Estimates, from a fitted model

# ML-estimated band gap [electronvolts]; ML-estimated thermal conductivity [W/m·K]; ML-estimated temperature of fusion [kelvin]
La4Ge2.25Pb0.75S6O6, 3.0, 1.38, 1523
WBi8GaBr9, 0.9, 0.438, 601
ZrSe5, 0.69, 2.14, 950
Cs2TiSi4H10O12, 4.4, 1.37, 751
I4H11BNLaCl4, 3.7, 0.87, 485
W2GdCs5S10, 2.6, 0.69, 1185
NaYbAs2S6, 1.7, 1.11, 914
CdSi0.04Sn0.96P2, 1.3, 5.9, 1052
Zn0.21Mg0.79Ga2O4, 5.2, 8.9, 1958
CdCu2Sn0.9Pb0.1Se4, 1.0, 2.31, 1005
Nb2Pb1.8Ge0.2Se4O15, 3.5, 1.30, 1051
Eu4Br1.5Cl4.5O, 2.9, 1.02, 1200
ZnCd2S3, 2.7, 5.6, 1584
Er2Ge0.25O7Si1.75, 6.7, 3.16, 2005
RbTbSe1.6S0.4, 3.0, 1.75, 1692
Ta2GdNO5, 2.7, 2.41, 2149
Na0.95Rb0.05LaS2 (R-3m), 3.6, 2.11, 1705
Cu0.1Hf0.85Ta0.15Se2 (P-3m1, trigonal), 0.56, 1.56, 1656
RbHoSiS4 (P212121), 3.6, 1.15, 1364
Rb2Sn2Zn3S8, 2.8, 1.11, 1092
CoTi2(PO5)2, 2.5, 2.52, 1404
K3GdP2S8, 3.2, 0.93, 1079
Ba0.97Sr0.03Si2, 1.3, 3.81, 1473
LaFeBi2O6, 2.0, 1.62, 1465
Pr1.85La0.15Si4O11 (C2/c, monoclinic), 6.8, 2.17, 1684
Ge0.185Si0.555V0.21O2, 3.3, 3.63, 1291
MoNa2Cl6, 1.9, 1.33, 713
Ca3MgPtO6, 2.9, 2.52, 2042
Sn0.52TePb0.48, 0.07, 1.93, 1104
ZnP2N4, 4.5, 13.6, 1451
Cs2PtI5.9F0.1, 1.3, 0.53, 759
Mg2.2Zn0.8CdTe4 (F-43m, cubic), 2.5, 2.07, 1259